Properties predicted by machine learning for known or invented materials (not simulated directly)

tin lanthanum silicon oxide glass (La/(Sn+La+Si) = 0.23, Si/(Sn+La+Si) = 0.16) | ML-r²SCAN (remark: a learned potential made the glass) | static dielectric constant: 14.9
amorphous Si57Al23Ni20 oxide | ML-r²SCAN (remark: a learned potential made the glass) | static dielectric constant: 5.49